formula; symmetry; functional; valence-band spin splitting [meV]
La1 Li2 O6 Pu1; R-3, no. 148; ML-r2SCAN with spin–orbit coupling; 0.0
C18H15NO6; P-1; ML-r2SCAN with spin–orbit coupling; 0.0
C6H18N4O6; P21/c, no. 14; ML-r2SCAN with spin–orbit coupling; 0.0
Ag2 Cr1 In1 S2 Se2; C2, no. 5; ML-r2SCAN with spin–orbit coupling; 12.4
Ag2GaLaO4; I-4; ML-r2SCAN with spin–orbit coupling; 31.4
Na2AgCuTe2; Ibam; ML-r2SCAN with spin–orbit coupling; 0.0
Li4Sn3S8; R-3m; ML-r2SCAN with spin–orbit coupling; 0.0
C17H10ClF4N3; P-1, no. 2; ML-r2SCAN with spin–orbit coupling; 0.0
C22 Cl28 F2 O9; C2, no. 5; ML-r2SCAN with spin–orbit coupling; 0.1
Y3Zr4Te2N3O6; C2/m; ML-r2SCAN with spin–orbit coupling; 0.0
Sr3ZnSi2; P21/c; ML-r2SCAN with spin–orbit coupling; 0.0
Rb2VSe2S; C2/m; ML-r2SCAN with spin–orbit coupling; 0.0